Machine-learning estimates for known or invented materials (not simulated directly):

hexagonal Y₃SPd₂In₃ in P6̄2m, No. 189
functional: ML-DFT (r2SCAN)
predicted band gap: 0.00 eV